| Compound | Space group | Method | Tensile surface stress averaged over directions [N/m] |
|---|---|---|---|
| hexagonal Ni2Co3S8(21-30) surface | P63mc, #186 | ML-r²SCAN+rVV10 | 0.40 |